Na3La2CeS6 (C2/m) by ML-r2SCAN+rVV10 -> mean electron effective mass 1.47 electron masses
ZnMnO(SO4) (C2/c) by ML-HSE06 -> electronic permittivity 2.92
Zn2Si2Se6 (R3) by ML-r2SCAN -> electronic permittivity by r2SCAN 6.31
gallium nitride–Zn0.875Cd0.125O heterointerface, pseudomorphic on CdO(0001) by ML-HSE06 with spin–orbit coupling (remark: this method failed a lab check) -> hole barrier from the first layer into the second 0.09 eV
ZrAgGeAs3P (P-43m) by ML-r2SCAN -> predicted band gap 0.00 eV
HgGeTe (Imm2) by ML-r2SCAN+rVV10 -> shear modulus 13.4 GPa
Y6HfZrSc6Cl14 (P2_1/m) by ML-r2SCAN -> resistivity at 300 K 154 μΩ cm
Li4Ca2FeSiO8 (P-42m) by ML-r2SCAN+U (remark: without LO-TO splitting) -> highest zone-center phonon frequency 882 cm⁻¹
In0.5Ga0.5P/AlAs0.625Sb0.375 on GaP0.625Sb0.375(001) by ML-HSE06 with spin–orbit coupling (remark: this method failed a lab check) -> hole barrier from the first layer into the second -0.55 eV
amorphous cobalt-niobium-phosphorus (65 at.% Co, 13 at.% Nb and 22 at.% P) by ML-r2SCAN (remark: a learned potential made the glass) -> density 8.11 g/cm³
CaFeScO4 (P2_1/c) by ML-HSE06 -> predicted band gap 3.74 eV
film of thallium(0001) on B-terminated aluminium diboride-type scandium diboride (0001) by ML-r2SCAN+rVV10 (remark: this method failed a lab check) -> work of separation 2.05 J/m²
Zn2TiNbO5N (Pbca), (111) surface by ML-r2SCAN -> ionization potential 6.35 eV
Sr3Cd2Pd3WO14 (P-1) by ML-HSE06 -> electronic permittivity 5.10
zinc selenide–Mg0.8125Zn0.1875S heterointerface, pseudomorphic on ZnS0.5Se0.5(001) by ML-HSE06 with spin–orbit coupling (remark: this method failed a lab check) -> hole barrier from the first layer into the second 1.54 eV
(013)-oriented ZrSc3O2 surface (Amm2) by ML-r2SCAN -> surface energy 1.44 J/m²